# Learned estimates of DFT results (not calculations)

Calculations on C12H26N6O8 (P-1, No. 2) with ML-r²SCAN+rVV10 yield a hole mass of 11.6 m0.